Learned estimates of DFT results for real and hypothetical materials (not calculations).

At the ML-r2SCAN+rVV10 level, Cs₂Mg₃Br₈ (space group #12) shows a heat of formation of -1.80 eV/atom. According to ML-r2SCAN+rVV10, SrBi₄Pd₆Pt₂ (space group #123) has a heat of formation of -0.33 eV/atom.